Machine-learning estimates, not calculations

surrogate HSE06 gives the C–O complex (Cᵢ–Oᵢ) in low quartz (SiO₂) (remark: shallow levels aren't counted) a transition level ε(-4/-2) measured from the VBM of 7.2 eV.
ML-estimated HSE06 gives the Al–Be complex (Al(Hf)–Be(Hf)) in ferroelectric orthorhombic HfO₂ an E_bind (positive if bound) for neutral defects of 1.45 eV.
ML-HSE06 predicts that the Re–Cl complex (Re(In)–Clᵢ) in zinc-blende InP has an E_bind (positive if bound) for EF at the CBM of 0.67 eV.
ML-predicted HSE06 predicts that the Re–S complex (Re(Be)–S(O)) in wurtzite BeO (space group P6₃mc) (remark: shallow levels aren't counted) has a transition level ε(+2/+3) measured from the VBM of 2.1 eV.
ML-predicted HSE06 predicts that the Nb–S complex (Nb(Si)–S(O)) in zircon (ZrSiO₄) has an E_bind (positive if bound) for (Nb(Si)-S(O))[0] formed from Nb(Si)[0] + S(O)[0] of 0.39 eV.
ML-estimated HSE06 gives the Ge–Y complex (Ge(Ca)–Y(Ca)) in CaF₂ (space group Fm-3m) an E_bind (positive if bound) for (Ge(Ca)-Y(Ca))[+3] formed from Ge(Ca)[+2] + Y(Ca)[+1] of -0.43 eV.
estimated HSE06 gives B on Mg's site next to Y on Mg's site in MgO (space group Fm-3m) (remark: shallow levels aren't counted) a transition level ε(+1/+2) measured from the VBM of 5.26 eV.
ML-estimated HSE06 gives Ca on B's site next to interstitial C in cubic BAs (space group F-43m) an E_bind (positive if bound) for EF at midgap of 0.52 eV.
ML-predicted HSE06 predicts that interstitial vanadium diffusion in rutile GeO₂ (+5 charge state) has a migration barrier of 0.89 eV.
estimated HSE06 predicts that the Be–Cu complex (Be(W)–Cuᵢ) in 2H-WS₂ has an E_bind (positive if bound) for neutral defects of 2.23 eV.
ML-estimated r2SCAN predicts that Se migration by the vacancy mechanism in In2O3 (space group Ia-3) (bixbyite, on O's site, paired with a vacancy of O, charge +2) has a migration barrier of 2.33 eV.
ML-HSE06 predicts that the In–F complex (In(Ga)–Fᵢ) in zinc-blende GaAs (space group F-43m) has an E_bind (positive if bound) for (In(Ga)-Fᵢ)[+1] formed from In(Ga)[0] + Fᵢ[+1] of -0.07 eV.